Machine-learned estimates follow: all values approximate what the named method would give, and none is a calculation or measurement. Some random noise has been added.

Surrogate r2SCAN | the Au(001)-on-TiN(001) (rock salt structure) interface carrying chlorine at 0.80 monolayer coverage (remark: not checked against measurements) | relaxed film-substrate work of separation | about 0.3 J/m2
Modelling a dopant-vacancy complex of composition Se2V in Ge with one titanium atom in an interstitial position attached with surrogate HSE06, one finds that the attachment energy (one extra neutral interstitial joining a neutral cluster, positive if bound) is about 2.34 eV.
With the surrogate r2SCAN+rVV10 functional, the separation energy per unit area (after relaxation, impurity kept on the side that minimizes the energy) for the NiAl(110)/WB(112) (α-MoB structure) boundary decorated with carbon at a dose of 2.6e14 cm^-2 (remark: this method has passed no lab check, and failed one on pairs that react) works out to 3.0 J/m2.
The surrogate r2SCAN+rVV10 prediction for the film-substrate work of separation (including relaxation, with the impurity remaining on the surface where it is more stable) of WO3(010) (monoclinic tungsten trioxide structure) coated with Ni(111), with chlorine at a coverage of 0.38 ML at the boundary (remark: this method failed a lab check: a work of adhesion's change between two substrates) is 0.37 J/m2.
Note on interstitial tungsten located at the Si(100)/Zn boundary (remark: an idealized interface): segregation energy per atom (most stable interface position minus a position inside the semiconductor) with surrogate r2SCAN is -1.3 eV.
When the sodium interstitial at the HfRu/Si(110) interface (remark: an idealized interface) is treated with surrogate r2SCAN, the segregation energy per dopant atom is -1.2 eV.
For reference, the surrogate r2SCAN film-substrate work of separation (including relaxation, with the impurity remaining on the surface where it is more stable) for an overlayer of Rh(111) on LiNbO3(11-20) (lithium niobate structure) with nitrogen at an areal density of 8.2 nm^-2 at the buried interface (remark: not checked against measurements) is 0.1 J/m2.
In surrogate r2SCAN+rVV10, the film-substrate work of separation (including relaxation, with the impurity remaining on the surface where it is more stable) associated with Rh(111) on LiTaO3(10-10) (lithium niobate structure) with 5.7 atoms/nm² of boron between them (remark: this method failed a lab check: a work of adhesion's change between two substrates) is 2.4 J/m2.
As for the defect in diamond cubic Si (Fd$\bar{3}$m) made by adding interstitial vanadium to a cluster of one Te substituted next to a vacancy, the attachment energy (one extra neutral interstitial joining a neutral cluster, positive if bound) with surrogate HSE06 comes out at about 3.0 eV.
If surrogate r2SCAN is used for zinc on a host lattice site at the Si(111) face beneath a layer of LaB6 (remark: an idealized interface), the resulting segregation energy is -1.8 eV.
[surrogate HSE06] The binding energy (positive if they attract) (between neutral defects) for a nitrogen dopant on an oxygen site complexed with a gallium dopant on a titanium site in anatase (TiO2) is 0.1 eV.
Checked the surrogate HSE06 complex binding energy for neutral defects (positive = bound) for Sb on Ge's site next to interstitial Pd in rutile GeO2 (P42/mnm) and got 0.2 eV.
The surrogate HSE06 data give the Eb (positive means attraction) for neutral defects for As on O's site next to interstitial Zr in rutile TiO2 (P42/mnm) as 0.59 eV.
Note that the surrogate HSE06 binding energy for neutral defects (> 0 is attractive) for a defect pair of a substitutional bismuth impurity at the gallium site and silver in an interstitial position in gallium nitride (GaN) is 0.4 eV.
